formula & space group & case & functional & remark & result \\
\hline
K$_7$Al$_{14}$Zn$_7$Hg$_3$P$_{29}$ & Ama2 & Si atom occupying an Al lattice site (Si$_{Al}$) & ML-r2SCAN with HSE06 band edges & further charges may be stable & charge-state transition level (+/0) referenced to the VBM 1.49 eV \\
CaV4O8 & C2/m & - & ML-r2SCAN+U & - & m$_e$* 3.5 m_0 \\
CrNi5Al4 & P4/mmm & - & ML-DFT-r2SCAN & - & ω$_p$ 4.54 eV \\
PdCu$_3$ (111) [Pm$\bar{3}$m]/Al$_5$C$_3$N (0001) [P6$_3$/mmc] & - & - & ML-r2SCAN+rVV10 & this method failed a lab check & work of separation W$_{sep}$ 1.46 J m-2 \\
Sc$_3$CuV$_3$Si$_2$ & P$\bar{6}$2m & (30$\bar{3}$1) face & ML-DFT-r2SCAN & - & vacuum work function 3.68 eV \\
Nb (110) [Im$\bar{3}$m]/Hf$_3$Te$_2$ (001) [I4/mmm] & - & - & ML-r2SCAN+rVV10 & this method failed a lab check & work of separation W$_{sep}$ 1.50 J m-2 \\
AlS$_5$ScZn$_2$ & R3m, No. 160 & - & ML-optB86b-vdW & - & E$_{form}$ -1.22 eV atom⁻¹ \\
Sc$_8$V$_7$TiO$_{32}$ & P1 & - & ML-DFT-HSE06 & - & estimated electronic band gap 1.41 eV \\
film of ZrSe$_2$ (0001) [P$\bar{3}$m1] on InSe (0001) [R3m] & - & - & ML-r2SCAN+rVV10 with HSE06 band edges & - & valence band offset (ZrSe$_2$ relative to InSe) -0.18 eV \\
glassy As-S-Sb (28 at.% S and 19 at.% Sb, balance As) & - & - & ML-r2SCAN+D3 & a learned potential made the glass & formation energy 0.03 eV atom⁻¹ \\
InP/In$_{0.4375}$Al$_{0.375}$Ga$_{0.1875}$As, (110) orientation, at the in-plane lattice constant of GaAs & - & - & ML-HSE06 + spin-orbit coupling & this method failed a lab check & valence band offset (InP relative to In$_{0.4375}$Al$_{0.375}$Ga$_{0.1875}$As) -0.23 eV \\
Ni2FeS3 & Pnma & - & ML-DFT-HSE06 & - & estimated electronic band gap 0.00 eV \\
MnAuFe$_2$ & P4/mmm & - & ML-DFT-r2SCAN & - & ω$_p$ 5.40 eV \\
Li2ZrSe3 & C2/m & - & ML-DD-r2SCANH with spin-orbit coupling & - & estimated electronic band gap 1.91 eV \\
Hf$_3$Si$_2$ (100) [P4/mbm] on AgInSe$_2$ (101) [I$\bar{4}$2d] & - & - & ML-r2SCAN+rVV10 with HSE06 band edges & this method failed a lab check & barrier height Φ$_{Bn}$ -0.10 eV \\
Ba$_3$Fe$_3$Co$_2$F$_{22}$ & P6$_3$mc & - & ML-DFT-HSE06 & - & estimated electronic band gap 3.20 eV \\
InAs/In$_{0.1875}$Al$_{0.75}$Ga$_{0.0625}$As$_{0.8125}$Sb$_{0.1875}$, (001) orientation, at the in-plane lattice constant of InP & - & - & ML-HSE06 + spin-orbit coupling & this method failed a lab check & valence band offset (InAs relative to In$_{0.1875}$Al$_{0.75}$Ga$_{0.0625}$As$_{0.8125}$Sb$_{0.1875}$) 0.28 eV \\
Cd (0001) in contact with Hf-terminated SrHfO$_3$ (010) (orthorhombic perovskite structure) & - & - & ML-r2SCAN+rVV10 & this method failed a lab check & work of separation W$_{sep}$ 0.70 J m-2 \\
Cs$_2$PaSe$_3$ & C2/m & - & ML-DFT-HSE06 & - & estimated electronic band gap 2.51 eV \\
film of KSmS$_2$ (10$\bar{1}$4) [R$\bar{3}$m] on HfSiO$_4$ (100) [I4$_1$/amd] & - & - & ML-r2SCAN+rVV10 with HSE06 band edges & 4f levels left out & valence band offset (KSmS$_2$ relative to HfSiO$_4$) 2.80 eV \\
glassy indium tin hafnium zinc oxide (Sn/(In+Sn+Hf+Zn) = 0.27, Hf/(In+Sn+Hf+Zn) = 0.21, Zn/(In+Sn+Hf+Zn) = 0.08) & - & - & ML-r2SCAN+rVV10 & a learned potential made the glass & Young's modulus 119 GPa \\
TlI (111) [Cmcm]/CuAl$_2$ (211) [I4/mcm] & - & - & ML-r2SCAN+rVV10 & this method failed a lab check & work of separation W$_{sep}$ 0.66 J m-2 \\
glassy La-Y-O (cation ratio La:Y = 89:11) & - & - & ML-r2SCAN with HSE06's shift & a learned potential made the glass; this method failed a lab check & estimated E$_{Tauc}$ 4.89 eV \\
Pnma NiSi(001) on Cmcm BaZnOS(011), fit 3 & - & - & ML-r2SCAN+rVV10 & this method failed a lab check & work of separation W$_{sep}$ 1.50 J m-2 \\